Surrogate-model predictions:

| crystal | space group | case | theory | remark | result |
|---|---|---|---|---|---|
| P2Te3 | Pnma | (001) surface | ML-r2SCAN+rVV10 | - | ionization potential (IP) 4.83 eV |
| amorphous Si66Y34 oxynitride with 50% N | - | - | ML-r2SCAN+rVV10 | a learned potential made the glass | mass per unit volume 3.76 g/cm^3 |
| amorphous 71Ta2O5·29La2O3 | - | - | ML-r2SCAN | a learned potential made the glass | static k value 19.8 |
| Cmcm InBr(010) on F-43m GaP(110) | - | - | ML-r2SCAN+rVV10 | this method failed a lab check | work per unit area to separate the interface into two free surfaces 0.45 J/m2 |
| orthorhombic Sr2BiSnSe5 | #36 | (110)-oriented surface | ML-r2SCAN+rVV10 | - | surface energy 0.49 J/m2 |
| monoclinic KSe3S3 | #15 | - | ML-r2SCAN+rVV10 | - | formation energy per atom -0.29 eV/atom |
| crystalline W3VN4 on a-Al2O3, interfacial oxygen 4.5 nm⁻² | - | - | ML-r2SCAN | a learned potential made the glass | work of separation W_sep without relaxation 3.20 J/m2 |
| Al0.6875Ga0.3125N/Mg0.125Cd0.0625Zn0.8125O on GaN(10−10) | - | - | ML-HSE06 + SOC | this method failed a lab check | valence band offset (Al0.6875Ga0.3125N relative to Mg0.125Cd0.0625Zn0.8125O) -0.36 eV |
| CoB | Pnma | (210) surface | ML-RPBE | - | *OH adsorption energy ΔE from RPBE -0.26 eV |
| stannite Ag2ZnSnS4 (001) contacted by rhombohedral Ni3Se2 (10-11) | - | - | ML-r2SCAN+rVV10 with HSE06 band edges | this method failed a lab check | n-type Schottky barrier 0.48 eV |
| monoclinic Ca2LaSc4In4B6N7 | #12 | - | ML-r2SCAN | - | estimated band gap Eg 0.00 eV |
| orthorhombic Fe6SiB2 | #71 | (010)-oriented surface | ML-r2SCAN | - | surface energy 2.31 J/m2 |
| NaBiGeO5 | Pna21 | - | ML-HSE06 | - | estimated band gap Eg 2.58 eV |
| Ge/Si1−xGex (x = 0.15625), pseudomorphic on GaAs(110) | - | - | ML-HSE06 + SOC | this method failed a lab check | conduction band offset (Si0.84375Ge0.15625 relative to Ge) -0.36 eV |
| tetragonal MgHg4Se5 | #82 | (100)-oriented surface | ML-r2SCAN | - | ionization potential (IP) 5.69 eV |
| cubic Gd3As5O12 | #217 | (100)-oriented surface | ML-r2SCAN | - | ionization potential (IP) 5.51 eV |
| TmNbGe | Pnma | - | ML-r2SCAN, quasi-harmonic to first order | - | direction-averaged linear expansion coefficient αL(300 K) computed with the r2SCAN functional 8.5 ppm/K |
| crystalline Zr3WN4 on a-HfO2 | - | - | ML-r2SCAN | a learned potential made the glass; this method failed a lab check | effective work function of the metal on the dielectric 3.95 eV |
| amorphous SiO2/HfO2 with a mixed-oxide dipole layer (75% B, 25% Ti) | - | - | ML-r2SCAN | a learned potential made the glass; this method failed a lab check; the HfO2 is largely crystalline | threshold voltage shift ΔVth -0.097 V |
| ZnNiSi2O6 | C2/c | neutral O vacancy, O-rich | ML-r2SCAN+U | - | E_f 5.51 eV |
| PbTiO3/YScO3, pseudomorphic on PbHfO3(001) | - | - | an ML model of a dielectric-dependent hybrid + SOC | this method failed a lab check | valence band offset (PbTiO3 relative to YScO3) 1.02 eV |
| rhombohedral Ta3B3Pt3W3O23 | #166 | (12-38)-oriented surface | ML-r2SCAN | - | surface energy 0.90 J/m2 |
| orthorhombic Cd4Te3Se | #25 | (010)-oriented surface, from the bulk band edges | ML-HSE06 | - | ionization potential (IP) 5.73 eV |
| a-Ca30Si70 | - | - | ML-r2SCAN | a learned potential made the glass | formation energy relative to the pure elements -0.11 eV/atom |